Estimated by a model fitted to DFT

Q: What does estimated r2SCAN+rVV10 give for the Ta₂B (101) [I4/mcm]/Mn₃Ga (001) [I4/mmm] interface?
A: The work of separation per unit area is 3.92 J/m^2.

Q: What does estimated r2SCAN+rVV10 give for the PbTe (111) [Fm3̄m]/BaZnOS (011) [Cmcm] interface?
A: The work of separation per unit area is 0.51 J/m^2.

Task: estimate the estimated r2SCAN+rVV10 result for the TaNi₃ (100) [Pmmn]/YbIn (100) [Pm3̄m] interface.
Answer: work of separation per unit area 2.96 J/m^2

Task: estimate the estimated r2SCAN+rVV10 result for the Zr-terminated orthorhombic perovskite-structured SrZrO₃ (101)–Pt (111) interface (remark: this method failed a lab check: a work of adhesion's change between two substrates).
Answer: interface separation energy 1.43 J/m^2

Task: estimate the estimated r2SCAN+rVV10 result for the NbAu₂ (112̄0) [P6/mmm]/XeF₄ (102̄) [P2₁/c] interface (remark: this method failed a lab check: work of separation).
Answer: work of separation per unit area 3.94 J/m^2

Task: estimate the estimated r2SCAN+rVV10 result for I-42m Zr3GeO8(001) on Pca21 ZrO2(110).
Answer: work of separation per unit area 2.06 J/m^2

Q: What does estimated r2SCAN+rVV10 give for the Pt₂Si (100) [I4/mmm]/PbTiO₃ (100) [Pm3̄m] interface (remark: this method failed a lab check: work of separation)?
A: The work of separation per unit area is 1.22 J/m^2.

Task: estimate the estimated r2SCAN+rVV10 result for the Y₃Ge₅ (010) [Fdd2]/ThN (100) [Fm3̄m] interface.
Answer: work of separation per unit area 1.62 J/m^2

Q: What does estimated r2SCAN+rVV10 give for Pnma Ca2Si(001) on Fm-3m CaS(100)?
A: The work of separation per unit area is 0.73 J/m^2.

Q: What does estimated r2SCAN+rVV10 give for the Cu (100) [Fm3̄m]/SrGeTeO₆ (0001) [P312] interface (remark: this method failed a lab check: work of separation)?
A: The work of separation per unit area is 0.44 J/m^2.

Q: What does estimated r2SCAN+rVV10 give for the VSi-terminated A15-structured V₃Si (001)–RuAl (110) interface (remark: this method has passed no lab check, and failed one on pairs that react)?
A: The interface separation energy is 4.63 J/m^2.

Q: What does estimated r2SCAN+rVV10 give for the Ta₂GaC (0001) [P6₃/mmc]/NiSb₂ (101) [Pnnm] interface?
A: The work of separation per unit area is 3.08 J/m^2.